{"compound": "hexagonal Ti5Si3(10-10)/cubic ScSe(100)", "method": "ML-r2SCAN+rVV10", "remark": "this method failed a lab check", "work of separation [J/m²]": 2.26}
{"compound": "rhombohedral MoB2(10-14)/rock-salt CdO(100)", "method": "ML-r2SCAN+rVV10", "remark": "this method failed a lab check", "work of separation [J/m²]": 1.95}
{"compound": "P63mc ZnO(11-20) on I-42d CaGeP2(001)", "method": "ML-r2SCAN+rVV10", "remark": "this method failed a lab check", "work of separation [J/m²]": 1.52}
{"compound": "cubic TiN(100)/hexagonal Ru(0001)", "method": "ML-r2SCAN+rVV10", "remark": "this method failed a lab check", "work of separation [J/m²]": 2.80}
{"compound": "rock-salt GdSb(100)/fcc Cu(100), coincidence cell 3", "method": "ML-r2SCAN+rVV10", "remark": "this method failed a lab check", "work of separation [J/m²]": 1.89}
{"compound": "body-centered tetragonal In(101)/β′-TaRu(101), coincidence cell 4", "method": "ML-r2SCAN+rVV10", "remark": "this method failed a lab check", "work of separation [J/m²]": 2.51}
{"compound": "X1-La2SiO5(100)/orthorhombic Ca3AsN(100)", "method": "ML-r2SCAN+rVV10", "remark": "this method failed a lab check", "work of separation [J/m²]": 1.30}
{"compound": "cubic ZnSe(110)/monoclinic V2O5(001)", "method": "ML-r2SCAN+rVV10", "remark": "this method failed a lab check", "work of separation [J/m²]": 0.30}
{"compound": "trigonal CaI2(0001)/cubic LaAlO3(110)", "method": "ML-r2SCAN+rVV10", "remark": "this method failed a lab check", "work of separation [J/m²]": 0.27}
{"compound": "monoclinic Nb2O5(111)/chalcopyrite AgAlTe2(110)", "method": "ML-r2SCAN+rVV10", "remark": "this method failed a lab check", "work of separation [J/m²]": 0.69}
{"compound": "cubic LaS(100)/orthorhombic SrN6(011)", "method": "ML-r2SCAN+rVV10", "remark": "this method failed a lab check", "work of separation [J/m²]": 0.69}
{"compound": "rhombohedral Bi3Se4(0001)/cubic Mo3Ge(111)", "method": "ML-r2SCAN+rVV10", "remark": "this method failed a lab check", "work of separation [J/m²]": 2.83}
{"compound": "cubic TiIr3(100)/tetragonal ZrAl3(001)", "method": "ML-r2SCAN+rVV10", "remark": "this method failed a lab check", "work of separation [J/m²]": 6.19}
{"compound": "α-Pt2Si(100)/cubic HfRu(100)", "method": "ML-r2SCAN+rVV10", "remark": "this method failed a lab check", "work of separation [J/m²]": 4.27}
{"compound": "Fm-3m Rh(100) on P-4m2 AlGaAs2(100) [zincblende (110)]", "method": "ML-r2SCAN+rVV10", "remark": "this method failed a lab check", "work of separation [J/m²]": 3.49}
{"compound": "tetragonal TaMoN(001)/cubic ScSb(100)", "method": "ML-r2SCAN+rVV10", "remark": "this method failed a lab check", "work of separation [J/m²]": 1.31}